Estimates, from a fitted model

For each compound: ML-estimated room-temperature thermal conductivity [W/mK]; ML-estimated nanoindentation hardness [GPa]; ML-estimated volume per atom V₀ [Å³]; ML-estimated Debye θ [kelvins]
GeZnP1.6As0.4 11.9, 10, 20.4, 399
Rb2AgBiCl6 0.433, 0.77, 30.5, 164
Rb3Bi2I6Cl3 0.236, 0.52, 40.8, 122
Pr2SO6 2.78, 4.0, 13.26, 390
Mg3Zn2Sn2Sb2P4 1.93, 3.3, 23.7, 292
GeSb6Sn2Zn3 2.99, 3.3, 29.9, 243
KHoTe2 1.94, 1.2, 34.8, 187
LiBiSe2 0.81, 1.0, 24.1, 204
MnSiN2Yb0.017Y0.003O0.03 12.9, 15, 11.03, 672
Si0.07Ge0.93C 145, 24, 12.04, 738
Ge3PdP4 8.3, 7.4, 19.27, 399
ZnSnAs1.47P0.53 2.87, 5.0, 24.4, 295
lithium disulfide 2.45, 1.4, 16.98, 401
Ba4HoB3O10 1.54, 5.0, 15.11, 336
CuAl2Ge2O7F2 3.74, 10, 11.19, 555
GaZrNi 12.3, 8, 15.72, 387